ML-r²SCAN+rVV10 gives RbScGeBr6 [P312] a predicted band gap of 3.0 eV.